ML-r2SCAN+rVV10 predicts that Sc2Te6PbW (#194) has a mean lattice thermal conductivity with one isotope of each element at 300 K by the Boltzmann equation in r2SCAN of 1.41 W/(m K).
ML-r2SCAN predicts that BaSr2Ti3O9 (#2) (temperature: 300) has a mean lattice thermal conductivity with one isotope of each element at 300 K by the Boltzmann equation in r2SCAN of 2.16 W/(m K).
ML-r2SCAN+D4 predicts that Al4O3(AsO4)2 (P-1) (temperature: 300) has a mean lattice thermal conductivity with one isotope of each element at 300 K by the Boltzmann equation in r2SCAN of 6.0 W/(m K).
ML-r2SCAN predicts that Cu2ZnSiTe2S2 (#1) (temperature: 300) has a mean lattice thermal conductivity with one isotope of each element at 300 K by the Boltzmann equation in r2SCAN of 5.8 W/(m K).
ML-r2SCAN gives Cd2SeTe (R3m) (temperature: 300) a mean lattice thermal conductivity with one isotope of each element at 300 K by the Boltzmann equation in r2SCAN of 4.3 W/(m K).
ML-r2SCAN predicts that cesium calcium orthophosphate (#11) (at 300 kelvin) has an isotopically pure lattice thermal conductivity of 1.07 W/(m K).
ML-r2SCAN predicts that Sr3ZnPtO6 (#167) (at 300 kelvin) has an isotopically pure lattice thermal conductivity of 2.69 W/(m K).
ML-r2SCAN predicts that La3RbGeS7 (#173) (at 300 kelvin) has an isotopically pure lattice thermal conductivity of 1.80 W/(m K).
ML-r2SCAN gives RbGe3As3 (Pnma) a mean lattice thermal conductivity with one isotope of each element at 300 K by the Boltzmann equation in r2SCAN of 2.17 W/(m K).
ML-r2SCAN+rVV10 gives Cd3In2P4 (C2/c) a mean lattice thermal conductivity with one isotope of each element at 300 K by the Boltzmann equation in r2SCAN of 1.35 W/(m K).
ML-r2SCAN predicts that Li2BeGeS4 (#20) has a mean lattice thermal conductivity with one isotope of each element at 300 K by the Boltzmann equation in r2SCAN of 7.7 W/(m K).
ML-r2SCAN gives Mg2Pt3O8 (#166) a mean lattice thermal conductivity with one isotope of each element at 300 K by the Boltzmann equation in r2SCAN of 22.5 W/(m K).
ML-r2SCAN predicts that Ti3WN6 (#206) (at 300 kelvin) has an isotopically pure lattice thermal conductivity of 4.1 W/(m K).
ML-r2SCAN gives EuBi2O4F (#123) (at 300 kelvin) an isotopically pure lattice thermal conductivity of 6.4 W/(m K).
ML-r2SCAN+rVV10 gives Mg5Zn5Te8Se2 (R3m) (at 300 K) an isotopically pure lattice thermal conductivity of 8.6 W/(m K).
ML-r2SCAN+rVV10 gives ordered Cs0.5K0.5Tl (#142) (temperature: 300) a mean lattice thermal conductivity with one isotope of each element at 300 K by the Boltzmann equation in r2SCAN of 0.35 W/(m K).